Estimates from a network trained on simulations for real and hypothetical materials

Formula, Symmetry, Case, Functional, Remark, Result
Hf(0001) [P63/mmc] on top of TiO2(101) [I41/amd], -, -, ML-r²SCAN+rVV10, this method failed a lab check, interfacial work of separation 2.78 J/m2
KNiPdWCl12, P-31c, at 300 K, ML-r²SCAN+U, -, isotopically pure κph 0.69 W m-1 K-1
Mg4O(AsO4)2, P21/c, Ge on As's site, ML-DD-RSH-CAM, further charges may be stable, (0/1+) charge transition level above the VBM 1.80 eV
GeRuRh2, "P4/mmm, tetragonal", -, ML-r2SCAN meta-GGA, -, formation energy from the elements -0.15 eV per atom
junction between MgSe and InP (substrate: GaSb(001)), -, -, ML-HSE06 + SOC, this method failed a lab check, conduction band discontinuity ΔEc (positive if higher in InP) -0.90 eV
junction between Si1−xGex (x = 0.65625) and Si (substrate: Ga0.75Ge0.25(001)), -, -, ML-HSE06 + SOC, this method failed a lab check, conduction band discontinuity ΔEc (positive if higher in Si) -0.57 eV
"Ni3B(001) [Pnma]/AgCl(110) [Fm-3m] Schottky contact, lattice match 2", -, -, ML-r²SCAN+rVV10 with HSE06 band edges, this method failed a lab check, n-type Schottky barrier 0.80 eV
La2Zn3P4, "Pmn21, orthorhombic", -, ML-r²SCAN+rVV10, -, mh* 0.49 m0
CuCaZrS4, "Imma, orthorhombic", -, ML-HSE06 hybrid DFT, -, estimated energy gap 0.00 eV
Cr4P3O5, "R3, rhombohedral", -, ML-r2SCAN meta-GGA, -, estimated energy gap 0.00 eV
Sc3Zn3N(111), "Fd-3m, cubic", -, ML-RPBE, -, O adsorption energy (RPBE) -3.36 eV
Ba2CuO3(111), "C2/c, monoclinic", from the bulk band edges, ML-HSE06 hybrid DFT, -, valence band maximum below the vacuum level 4.08 eV